The following values are all machine-learning estimates of the named functional's results, rather than calculations or measurements. Some random noise has been added.

Based on ML-r2SCAN, the work of separation (relaxed separated slabs minus the joined interface, per unit area, with the impurity on its preferred side) for an overlayer of CuAu(101) on Ru-terminated RuSi(111) with fluorine impurities at 2.9e14 cm⁻² at the buried interface (remark: not checked against measurements) is estimated at 1.7 J m-2.
Evaluating the binding energy E_b (positive = bound) for neutral pair from neutral constituents for a Cu atom occupying a Ge lattice site next to a La atom occupying a Ge lattice site in zinc-blende Si0.5Ge0.5 (F-43m, ordered alloy structure) with ML-HSE06 gives 1.9 eV.
For reference, the ML-r2SCAN best-site segregation energy (interface minus semiconductor interior) for nitrogen occupying one Si site placed at the YIn3-on-Si(001) interface (remark: an idealized interface) is -2.4 eV.
In the case of α-germanium containing the nickel interstitial attached to the vacancy-centred N3V cluster, the neutral-interstitial binding energy from ML-HSE06 is about 1.2 eV.
ML-HSE06 | the vacancy-dopant cluster Be3SnV in diamond cubic Si (Fd3̄m) | total binding energy (fully separated minus clustered, neutral charge states throughout) | 5.35 eV
For a system consisting of an interface holding carbon at a coverage of 0.44 ML between Cu(111) and TiSi-terminated Ti5Si3(0001) (remark: not checked against measurements), the ML-r2SCAN relaxed work of separation (impurity left on the energetically preferred surface) is about 2.2 J m-2.
Next is a complex of a Sn-for-Ti substitution and a Te-for-O substitution in rutile (titanium(IV) oxide), where ML-HSE06 puts the binding energy (positive if they attract) (between neutral defects) at about 0.54 eV.
With exchange and correlation described by ML-r2SCAN, the relaxed interfacial work of separation for an interface holding 12.3 atoms/nm² of fluorine between Pt(001) and RuO2(101) (remark: not checked against measurements) is 1.58 J m-2.
